formula & space group & method & result \\
\hline
AgH12I4N4 & C2/m & ML-r2SCAN+rVV10 & cohesive energy 3.1 eV/atom \\
cesium lithium iron chloride (Cs2LiFeCl6) & P-1 & ML-r2SCAN+U+rVV10 shifted to the HSE06 gap & Abbe number 14 \\
calcium aluminum phosphide (Ca3Al2P4) & C2/c & ML-DFT-HSE06 & reflectance below the gap 0.21 \\
magnesium oxide (Mg4O7) & P-1 & ML-DFT-r2SCAN & highest phonon frequency 1004 cm-1 \\
nickel titanium germanide (Ni2TiGe) & Fm-3m & ML-DFT-r2SCAN & spin polarisation at Fermi level 10 % \\
strontium nitride bromide (Sr2NBr) & R-3m & ML-r2SCAN+rVV10 shifted to the HSE06 gap & refractive index at 589 nm (along c) 2.2 \\
barium silver actinium phosphide (BaAg2AcP) & P4/nmm & ML-r2SCAN+rVV10 & interband ε2 (5 eV) 5.8 \\
strontium lead selenide (SrPb3Se4) & I4/mmm & ML-DFT-r2SCAN & r2SCAN gap without the coupling 0.9 eV \\